Estimated by a model fitted to DFT

Crystal & Method & Remark & Work of separation [J/m²] \\
\hline
LaCu$_2$(10$\bar{1}$1) on an AlInN$_2$(110) [wurtzite (10-10)] substrate & ML-predicted r2SCAN+rVV10 & this method failed a lab check: work of separation & 2.5 \\
Fm-3m Al(111) on Fm-3m Cs2SnCl6(100) & ML-predicted r2SCAN+rVV10 & this method failed a lab check: work of separation & 0.2 \\
Fm-3m ZrB12(100) on I-42d CaGeN2(001) & ML-predicted r2SCAN+rVV10 & this method failed a lab check: work of separation & 3.3 \\
CuScO$_2$(10$\bar{1}$0) on an YOF(0001) substrate & ML-predicted r2SCAN+rVV10 & - & 0.9 \\
In(001) on a Zr$_2$Ni(101) substrate & ML-predicted r2SCAN+rVV10 & - & 2.6 \\
LaCu$_2$(10$\bar{1}$1) on a Cs$_2$PtC$_2$(10$\bar{1}$0) substrate & ML-predicted r2SCAN+rVV10 & this method failed a lab check: work of separation & 0.4 \\
Th(100) on a MnPt(101) substrate & ML-predicted r2SCAN+rVV10 & - & 3.1 \\
RuAl(110) on a MgF$_2$(110) substrate & ML-predicted r2SCAN+rVV10 & this method failed a lab check: work of separation & 0.7 \\
BaAg$_5$(0001) on an Ag(100) substrate & ML-predicted r2SCAN+rVV10 & - & 2 \\
4H SiC(0001)A on a Zr$_2$N$_2$S(0001) substrate & ML-predicted r2SCAN+rVV10 & - & 4.1 \\
PtTe$_2$(0001) on a MnPt(110) substrate & ML-predicted r2SCAN+rVV10 & - & 1.7 \\
SiTe$_2$(0001) on a TaB(001) substrate & ML-predicted r2SCAN+rVV10 & - & 2.2 \\
Pb(111) on a TiH$_2$(101) substrate & ML-predicted r2SCAN+rVV10 & - & 1.1 \\
Ni$_3$Si(110) on a CuAu$_3$(111) substrate & ML-predicted r2SCAN+rVV10 & - & 3.4 \\
Ba$_2$NF(10$\bar{1}$4) on a BaMg$_2$As$_2$(0001) substrate & ML-predicted r2SCAN+rVV10 & - & 1 \\
NaH(100) on an InSb(110) substrate & ML-predicted r2SCAN+rVV10 & - & 0.4 \\
Ti$_2$O(10$\bar{1}$0) on a ScSb(100) substrate & ML-predicted r2SCAN+rVV10 & - & 2.8 \\
P63/mcm Y5Si3(10-10) on I41md NbAs(101) & ML-predicted r2SCAN+rVV10 & - & 2.8 \\
ThN(111) on a KDyS$_2$(10$\bar{1}$4) substrate & ML-predicted r2SCAN+rVV10 & this method failed a lab check: work of separation & 1.5 \\
ZrTe(10$\bar{1}$1) on a NiSi(001) substrate & ML-predicted r2SCAN+rVV10 & - & 2.6 \\
C2/m Nb6C5(11-1) on P6/mmm TiB2(0001) & ML-predicted r2SCAN+rVV10 & - & 4.7 \\
WB(001) on a TaN(11$\bar{2}$0) [P$\bar{6}$2m] substrate & ML-predicted r2SCAN+rVV10 & - & 2.5 \\
Zn(10$\bar{1}$0) on a BaCO$_3$(001) substrate & ML-predicted r2SCAN+rVV10 & this method failed a lab check: work of separation & 0.3 \\
TiPtSn(110) on a BeO(10$\bar{1}$0) substrate & ML-predicted r2SCAN+rVV10 & - & 1.3 \\